Formula & Symmetry & System & Functional & Remark & Result \\
\hline
amorphous Mg$_{24}$Te$_{76}$ & - & - & ML-r2SCAN+rVV10 & a learned potential made the glass & E 25.4 GPa \\
Mg2NbCo5B2 & P4/mbm & - & ML-r2SCAN & - & modulus of elasticity in shear 110 GPa \\
largely disordered PtZr on amorphous HfO2 with 2 O/nm² between them & - & - & ML-r2SCAN & a learned potential made the glass; this method failed a lab check & effective metal work function 3.73 eV \\
La$_{0.5}$Y$_{0.5}$Al$_{0.75}$Sc$_{0.25}$O$_{3}$/calcium stannate heterojunction, strained to Sr$_{0.5}$Pb$_{0.5}$Hf$_{0.5}$Sn$_{0.5}$O$_{3}$ (001) & - & - & an ML model of a dielectric-dependent hybrid + spin-orbit coupling & this method failed a lab check & CBO (CaSnO$_{3}$ − La$_{0.5}$Y$_{0.5}$Al$_{0.75}$Sc$_{0.25}$O$_{3}$) -2.64 eV \\
Be$_{3}$MoN$_{4}$ & Pmn2$_{1}$ & Be vacancy hopping, ion charge: 2, path: the easiest & ML-HSE06 on a learned potential's paths & - & barrier height for migration 1.61 eV \\
largely disordered CrMg on amorphous Al2O3 & - & - & ML-r2SCAN & a learned potential made the glass & unrelaxed interfacial separation energy per unit area 2.57 J/m² \\
RhPSe & P2$_{1}$3 & - & ML-r2SCAN & - & conduction-band effective mass 1.34 m_e \\
(Gd,Mo)O$_{x}$-inserted amorphous SiO$_{2}$/HfO$_{2}$ (inserted cations: 50% Gd, 50% Mo) & - & - & ML-r2SCAN & a learned potential made the glass; this method failed a lab check; the HfO2 is largely crystalline & threshold voltage shift -0.275 V \\